Surrogate-model predictions

Compound; Space group; System; Method; Remark; Result
low quartz (SiO2); -; interstitial vanadium atom paired with an interstitial Fe atom; ML-predicted HSE06 hybrid DFT; -; binding energy of the complex for Fe_i[2+] + vanadium_i[2+] → (Fe_i-vanadium_i)[4+] (positive = bound) -2.46 eV
Hf0.5Zr0.5O2 in hafnia's polar orthorhombic form, with Hf and Zr in alternate (001) planes; -; vacancy left by a missing O atom adjacent to one Be atom in place of a host Zr atom; surrogate HSE06; shallow levels aren't counted; distance of the -4/-5 level below the conduction band 0.02 eV
HfO2; Pca21; Sn_Hf substitutional defect in the first coordination shell of one Al atom in place of a host Hf atom; surrogate HSE06; shallow levels aren't counted; -1/-3 ionization level above the VBM 4.68 eV
cubic ZnS (zinc sulfide); No. 216; migration of the vanadium interstitial, zinc-blende, charge state +2; surrogate r2SCAN meta-GGA; -; migration barrier 1.26 eV
zinc-blende BAs; -; nearest-neighbor pair of Hf replacing a B atom and a C_As substitution; surrogate HSE06; -; binding energy (positive if they attract) (Fermi level at the conduction band's bottom) 1.23 eV
h-BN; P63/mmc; extra, interstitial Co atom beside S replacing a N atom; ML-HSE06; shallow levels aren't counted; energy of the +2/+1 transition above the valence band top 2.72 eV
diamond cubic Si; -; B_Si substitutional defect with the Pd_Si substitutional defect as its nearest neighbour; estimated HSE06; -; binding energy for E_F pinned at the valence band's top 0.71 eV
β-Ga2O3; -; first-neighbour pair formed by the P_Ga substitutional defect and the Mg_Ga substitutional defect; surrogate HSE06; shallow levels aren't counted; transition level above valence band (+1/-1) 4.07 eV
hexagonal La2O3; -; Ni_La-Cu_i pair; ML-estimated HSE06; -; binding energy of the +1 complex 1.12 eV
2H-aluminium nitride; -; C at the N position next to interstitial vanadium; ML-HSE06 hybrid DFT; shallow levels aren't counted; (+1/0) CTL above the VBM 3.49 eV
4H-SiC; -; antimony atom occupying a silicon site beside fluorine at a carbon site; ML-HSE06; -; binding energy with the Fermi level at mid-gap 0.9 eV
rutile TiO2; P42/mnm; first-neighbour pair formed by Sr occupying one Ti site and the V_O defect; ML-predicted HSE06; shallow levels aren't counted; transition level above valence band (0/-1) 3.21 eV
tetragonal SrTiO3; -; Ga_Ti substitution next to an Y_Sr substitution; ML-predicted HSE06; -; complex binding energy with E_F at the conduction band's bottom -0.06 eV
α-Al2O3; -; Sn on Al's site next to interstitial Cu; ML-HSE06; -; binding energy (Fermi level at the valence band's top) -1.39 eV
Ge; -; Cu(i) in the 0 charge state, diamond-cubic; ML-r2SCAN; -; rate-limiting migration barrier 0.1 eV
fluorite CaF2; -; complex of S substituting for F and Na at an interstitial site at nearest-neighbour separation; estimated HSE06; -; neutral complex dissociation energy 5.5 eV
rhombohedral LaAlO3; -; As on interstitial sites in charge state +3; ML-predicted HSE06; -; migration enthalpy 2.03 eV
C; Fd-3m; Ag on the C site paired with Au in place of one C atom; surrogate HSE06; -; fixed-charge binding energy for Ag_C(-1) + Au_C(0) → Ag_C–Au_C(-1) 6.19 eV
zinc-blende CdTe; -; nearest-neighbor pair of a H atom at an interstitial site and a S atom occupying a Te site; ML-estimated HSE06; shallow levels aren't counted; thermodynamic charge transition level (+1/-1) from the valence band 1.44 eV
monoclinic ZrO2; -; In_Zr-N_O complex; ML-HSE06; -; binding energy (positive if they attract) (Fermi level at the conduction band's bottom) -0.17 eV
rutile SnO2; -; beryllium atom occupying a tin site next to calcium at a tin site; surrogate HSE06; -; reaction energy gain for Be_Sn(-1) + Ca_Sn(-2) → Be_Sn–Ca_Sn(-3) 0.06 eV
cuprite Cu2O; -; B_Cu-Ba_Cu pair; ML-predicted HSE06; -; energy gain upon B_Cu(+1) + Ba_Cu(+1) → B_Cu–Ba_Cu(+2) 0.01 eV
2H-MoS2; -; C_S-Lu_Mo complex; estimated HSE06; shallow levels aren't counted; -1/-2 charge-state transition energy above the VBM 1.28 eV
rhombohedral YOF; -; Mn atom at an interstitial site in the +3 charge state; ML-r2SCAN; -; diffusion barrier 2 eV
CuAu-type InGaAs2; -; complex of a Ti_Ga substitution and a gallium atom at an interstitial site, an ordered alloy; surrogate HSE06; shallow levels aren't counted; distance of the +2/0 level below the conduction band 0.11 eV
zinc-blende ZnTe; -; Fe_i defect adjacent to Ca substituting for Zn; ML-predicted HSE06; -; pair binding energy at total charge +2 0.2 eV
crystalline InGaZnO4, with Ga and Zn ordered in rows; -; Al_In substitutional defect paired with the Ta_Ga substitutional defect at nearest-neighbour distance; estimated HSE06; -; binding energy of the +2 complex 0.11 eV
rock-salt TiN; -; Ba_Ti–V_Ti pair; surrogate r2SCAN; -; migration energy 4.02 eV
wurtzite BeO; -; B on Be's site next to interstitial Ni; surrogate HSE06; -; binding energy evaluated at mid-gap 0.63 eV
bixbyite Sc2O3; -; C substituting for O with substitutional Li on the Sc site as its nearest neighbour; ML-estimated HSE06; -; association energy for C_O(+6) + Li_Sc(-1) → C_O–Li_Sc(+5) 3.24 eV
Y3Al5O12; Ia-3d; Ru migration by the interstitial mechanism, garnet, charge +2; surrogate r2SCAN; -; migration barrier 1.43 eV
wurtzite GaN; -; complex of a single Y atom replacing Ga and one Fe atom in place of a host Ga atom at nearest-neighbour separation; estimated HSE06; -; complex binding energy, Fe_Ga(0) + Y_Ga(0) → Fe_Ga–Y_Ga(0) 0.07 eV